A fitted model's guesses (not first-principles results)

Compound	Functional	Remark	low-frequency dielectric constant
melt-quenched amorphous Se0.78As0.22	ML-r2SCAN	a learned potential made the glass	10
melt-quenched amorphous Pb0.38Hf0.29La0.2W0.13O1.65	ML-r2SCAN	a learned potential made the glass	21
melt-quenched amorphous Hf0.96Al0.04O1.98	ML-r2SCAN	a learned potential made the glass	19
melt-quenched amorphous La0.47Bi0.27Si0.15Hf0.11O1.63	ML-r2SCAN	a learned potential made the glass	21
melt-quenched amorphous Se0.6Al0.22Sb0.18	ML-r2SCAN	a learned potential made the glass	16
amorphous Fe92Si8 oxide	ML-r2SCAN	a learned potential made the glass	14
amorphous La45Sc20Zr18Hf17 oxide	ML-r2SCAN	a learned potential made the glass	24
melt-quenched amorphous InSnZnOx (In:Sn:Zn = 65:29:6)	ML-r2SCAN	a learned potential made the glass	16
amorphous Hf52Ti42Ta6 oxide	ML-r2SCAN	a learned potential made the glass	23
amorphous Al58Ba24Y13Ti5 oxynitride with 22% N	ML-r2SCAN	a learned potential made the glass	12
melt-quenched amorphous silicon aluminum lanthanum oxynitride (Si0.76Al0.2La0.04O0.698N0.788)	ML-r2SCAN	a learned potential made the glass	8
melt-quenched amorphous P0.67Ba0.33O2	ML-r2SCAN	a learned potential made the glass	8
amorphous In23Sb77	ML-r2SCAN	a learned potential made the glass	33
amorphous Hf38La33Al25Ti4 oxide	ML-r2SCAN	a learned potential made the glass	19
melt-quenched amorphous silicon zinc oxynitride (Si0.86Zn0.14O1.218N0.428)	ML-r2SCAN	a learned potential made the glass	5.8
melt-quenched amorphous Si0.74Mg0.14Sr0.12O1.74	ML-r2SCAN	a learned potential made the glass	5.8
melt-quenched amorphous aluminum titanium magnesium oxynitride (Al0.37Ti0.37Mg0.26O0.667N0.592)	ML-r2SCAN	a learned potential made the glass	17
melt-quenched amorphous Al0.5Hf0.4Sn0.1O1.75	ML-r2SCAN	a learned potential made the glass	13
melt-quenched amorphous Si0.61Hf0.39Ox	ML-r2SCAN	a learned potential made the glass	7.5
melt-quenched amorphous La0.51Ta0.34Ba0.1Si0.05O1.82	ML-r2SCAN	a learned potential made the glass	20
amorphous Al58Si34Nb8 oxynitride with 26% N	ML-r2SCAN	a learned potential made the glass	9
melt-quenched amorphous aluminum silicon hafnium oxynitride (Al0.42Si0.36Hf0.22O0.615N0.783)	ML-r2SCAN	a learned potential made the glass	12
amorphous Ti68C16Al16 oxide	ML-r2SCAN	a learned potential made the glass	21
melt-quenched amorphous B0.78Ta0.11Ti0.07Al0.04O1.65	ML-r2SCAN	a learned potential made the glass	5.5